Estimated by a model fitted to DFT

We ran ML-estimated r²SCAN+rVV10 on Pt3Te4(0001) with a TiC(100) overlayer and found that its work of separation is 0.6 J/m².
When Ce(111)/Ti-ended 211 MAX-type Ti2SnC(0001) is calculated with ML-estimated r²SCAN+rVV10 (remark: this method has passed no lab check, and failed one on pairs that react), the work of separation is 2.9 J/m².
We ran ML-estimated r²SCAN+rVV10 on Cs(110) with a CoGa(110) overlayer and found that its work of separation is 0.9 J/m².
When CoPt(001) with a Zr5Si3(10-10) overlayer is calculated with ML-estimated r²SCAN+rVV10, the work of separation is 5 J/m².
When Pb(111)/andalusite-type Al2SiO5(001) is calculated with ML-estimated r²SCAN+rVV10 (remark: this method failed a lab check: a work of adhesion's change between two substrates), the work of separation is 0.4 J/m².
We ran ML-estimated r²SCAN+rVV10 on YPt3(111) with an Y2C(0001) overlayer and found that its work of separation is 3.3 J/m².
We ran ML-estimated r²SCAN+rVV10 on Dy(10-10) with a Ti(0001) overlayer and found that its work of separation is 2.8 J/m².
When I41/amd Sn(101) on P6/mmm YbSi2(11-20) is calculated with ML-estimated r²SCAN+rVV10, the work of separation is 1.1 J/m².
We ran ML-estimated r²SCAN+rVV10 on Li2AgSb(110) with a V3B2(201) overlayer (remark: this method failed a lab check: work of separation) and found that its work of separation is 2.1 J/m².
When Cu(100) with a ScPt3(111) overlayer is calculated with ML-estimated r²SCAN+rVV10, the work of separation is 3.5 J/m².
When AlF3(0001) with a Mn2Au(110) overlayer is calculated with ML-estimated r²SCAN+rVV10 (remark: this method failed a lab check: work of separation), the work of separation is 0.7 J/m².
When SrIn2O4(100) with a Zr(10-11) overlayer is calculated with ML-estimated r²SCAN+rVV10 (remark: this method failed a lab check: work of separation), the work of separation is 4.5 J/m².
We ran ML-estimated r²SCAN+rVV10 on SrIn2O4(100) with a K(111) overlayer (remark: this method failed a lab check: work of separation) and found that its work of separation is 1.6 J/m².
We ran ML-estimated r²SCAN+rVV10 on NdB6(111) with a CuS(0001) overlayer and found that its work of separation is 1.3 J/m².
We ran ML-estimated r²SCAN+rVV10 on Fm-3m Fe3Al(110) on P-62m SrP(10-10) (remark: this method failed a lab check: work of separation) and found that its work of separation is 2 J/m².
When Lu(10-11) with a LaMg2(100) overlayer is calculated with ML-estimated r²SCAN+rVV10, the work of separation is 2 J/m².
When Bi2Te3(0001) with a cubic GaN(110) overlayer is calculated with ML-estimated r²SCAN+rVV10, the work of separation is 0.4 J/m².
When Cu(111) on CaF2(110) (fluorite structure) is calculated with ML-estimated r²SCAN+rVV10 (remark: this method failed a lab check: a work of adhesion's change between two substrates), the work of separation is 0.5 J/m².
When ZnPdF6(01-12) with a monoclinic BiVO4(010) overlayer is calculated with ML-estimated r²SCAN+rVV10, the work of separation is 1 J/m².
When BaAgSb(10-10) with an AcH2(110) overlayer is calculated with ML-estimated r²SCAN+rVV10 (remark: this method failed a lab check: work of separation), the work of separation is 0.7 J/m².
When Li3P(10-10) with a Sb2Te(0001) overlayer is calculated with ML-estimated r²SCAN+rVV10 (remark: this method failed a lab check: work of separation), the work of separation is 0.4 J/m².
We ran ML-estimated r²SCAN+rVV10 on RbYS2(10-14) with a HoHg(111) overlayer (remark: this method failed a lab check: work of separation) and found that its work of separation is 1.1 J/m².
When Pm-3n V3Sn(100) on Fm-3m CdO(100) is calculated with ML-estimated r²SCAN+rVV10 (remark: this method failed a lab check: work of separation), the work of separation is 2.5 J/m².
We ran ML-estimated r²SCAN+rVV10 on CoAl2O4(100) with a Ge(100) overlayer and found that its work of separation is 1.7 J/m².